ML-r2SCAN+rVV10 predicts that anti-rutile-type dititanium nitride (111) covered by ruthenium (0001) (remark: this method failed a lab check) has a work of separation of 4.12 J/m². ML-r2SCAN+rVV10 predicts that olivine-type beryllium aluminate (100) covered by silver (001) (remark: this method failed a lab check) has a work of separation of 1.22 J/m². ML-r2SCAN+rVV10 predicts that B-terminated aluminium diboride-type zirconium diboride (0001) covered by CuPd (110) (remark: this method failed a lab check) has a work of separation of 4.35 J/m². ML-r2SCAN+rVV10 gives Cd(0001) on InTaO4(−111) (wolframite structure) (remark: this method failed a lab check) a work of separation of 0.63 J/m².